Machine-learning estimates, not calculations

- SnSe(100) (Pnma) covered by orthorhombic Ag₃Sn(021): surrogate r²SCAN+rVV10 (remark: this method failed a lab check: work of separation) interface separation energy 0.72 J/m2
- Fm-3m Li2Te(110) on F-43m CdS(110): surrogate r²SCAN+rVV10 interface separation energy 0.45 J/m2
- cubic LaPd₃(110) covered by trigonal TiTe₂(0001): surrogate r²SCAN+rVV10 interface separation energy 1.48 J/m2
- Fm-3m Cu(110) on P63/mmc C(0001): surrogate r²SCAN+rVV10 interface separation energy 0.54 J/m2
- rutile RuO₂(100) covered by bcc W(111): surrogate r²SCAN+rVV10 interface separation energy 4.4 J/m2
- orthorhombic IrSi(010) covered by trigonal TiSe₂(0001): surrogate r²SCAN+rVV10 interface separation energy 1.27 J/m2
- tetragonal CoPt(101) covered by cubic LaPd₃(111): surrogate r²SCAN+rVV10 interface separation energy 3.03 J/m2
- tetragonal Ba₂OTe(001) covered by pyrochlore Bi₂Ru₂O₇(100): surrogate r²SCAN+rVV10 (remark: this method failed a lab check: work of separation) interface separation energy 1.13 J/m2
- cubic AcH₂(111) covered by orthorhombic Y₄C₅(010): surrogate r²SCAN+rVV10 interface separation energy 1.76 J/m2
- hexagonal BN(0001) covered by orthorhombic BaSiO₃(001): surrogate r²SCAN+rVV10 interface separation energy 0.4 J/m2
- fcc Ag(111) covered by orthorhombic ScGe(001): surrogate r²SCAN+rVV10 interface separation energy 1.76 J/m2
- hexagonal LiPd(0001) covered by cubic ScAl₃(110): surrogate r²SCAN+rVV10 interface separation energy 3.36 J/m2
- P63/mmc Os(10-10) on Cmcm ScGe(111): surrogate r²SCAN+rVV10 interface separation energy 3.74 J/m2
- cubic Xe(111) covered by cubic RhSi(111): surrogate r²SCAN+rVV10 (remark: this method failed a lab check: work of separation) interface separation energy 0.3 J/m2
- C15 HfMo₂(110) covered by tetragonal Ni₃P(100): surrogate r²SCAN+rVV10 interface separation energy 4.71 J/m2
- Al(001) on HfSi(210) (FeB structure): surrogate r²SCAN+rVV10 (remark: this method has passed no lab check, and failed one on pairs that react) work of interfacial separation per unit area 2.33 J/m2
- P-3m1 SrMg2Bi2(0001) on R-3 Y6WO12(10-11): surrogate r²SCAN+rVV10 interface separation energy 1.56 J/m2
- cubic LaSe(100) covered by monoclinic CuAl(001): surrogate r²SCAN+rVV10 interface separation energy 1.64 J/m2
- Al3Sc(111) on ZrSi2(001) (C49 structure): surrogate r²SCAN+rVV10 (remark: this method has passed no lab check, and failed one on pairs that react) work of interfacial separation per unit area 2.32 J/m2
- rhombohedral CaSnF₆(011̄2) covered by rhombohedral NaNO₃(0001): surrogate r²SCAN+rVV10 interface separation energy 0.5 J/m2
- monoclinic Pt₆Si₅(001) covered by bcc Cs(100): surrogate r²SCAN+rVV10 interface separation energy 1.04 J/m2
- tetragonal Ta₅Ge₃(110) covered by cubic SrTl(111): surrogate r²SCAN+rVV10 interface separation energy 2.1 J/m2
- cubic GaN(100) covered by monoclinic Nb₂Se₃(101̄): surrogate r²SCAN+rVV10 (remark: this method failed a lab check: work of separation) interface separation energy 1.34 J/m2
- Pt(111) on Mo2C(111) (ζ-Fe2N structure): surrogate r²SCAN+rVV10 (remark: this method has passed no lab check, and failed one on pairs that react) work of interfacial separation per unit area 4.02 J/m2
- tetragonal Sr₂TiO₄(001) covered by tetragonal Cr₅B₃(101): surrogate r²SCAN+rVV10 (remark: this method failed a lab check: work of separation) interface separation energy 1.59 J/m2
- P63/mmc Ru(10-10) on P3121 BaZnO2(10-10): surrogate r²SCAN+rVV10 (remark: this method failed a lab check: work of separation) interface separation energy 2.22 J/m2
- hexagonal YGa₂(112̄0) covered by hexagonal Ru(0001): surrogate r²SCAN+rVV10 interface separation energy 3.62 J/m2
- cubic FeCo(110) covered by orthorhombic Ru₅Si₃(100): surrogate r²SCAN+rVV10 interface separation energy 4.26 J/m2
- hexagonal WC(112̄0) covered by tetragonal TiAl(001): surrogate r²SCAN+rVV10 interface separation energy 5.71 J/m2
- hexagonal MoS₂(0001) covered by orthorhombic SiS₂(100): surrogate r²SCAN+rVV10 interface separation energy 0.16 J/m2
- P4/mmm TaRu(101) on P4/mmm MnIr(112): surrogate r²SCAN+rVV10 interface separation energy 4.53 J/m2
- P213 PdGa(110) on P63/mmc PtSn(10-10): surrogate r²SCAN+rVV10 interface separation energy 2.38 J/m2